Rough figures, taken from calculations and perturbed at random

Compound  Case  Functional  Remark  Result
m-HfO2  N_O-Ta_Hf  approximate DFT-HSE06  -  (2−/−) defect level above the top of the valence band 5.48 eV
4H-SiC  Be_Si-Mg_Si  approximate DFT-HSE06  -  association energy (positive = bound) for Be_Si (q = -1) + Mg_Si (q = -1) ⇌ (Be_Si–Mg_Si) (q = -2) 0.3 eV
GaN  Cd_Ga-Sn_Ga  approximate DFT-HSE06  -  association energy (positive = bound) for Cd_Ga (q = -1) + Sn_Ga (q = +1) ⇌ (Cd_Ga–Sn_Ga) (q = 0) 0.7 eV
alpha-Al2O3  Ga_Al-V_Al  approximate DFT-HSE06  Ga_Al–v_Al(+3) can rearrange into a lower defect; Ga_Al–v_Al can rearrange into a lower defect; v_Al(+2) can rearrange into a lower defect; the host may rearrange around v_Al(+2); v_Al can rearrange into a lower defect  association energy (positive = bound) for Ga_Al (q = +1) + V_Al (q = +2) ⇌ (Ga_Al–V_Al) (q = +3) -0.27 eV